Rough figures, taken from calculations and perturbed at random

monoclinic HfO2 (P21/c), scandium substituting for hafnium next to interstitial copper / approximate HSE06 / ε(+2/+1) above the valence band maximum: 0.56 eV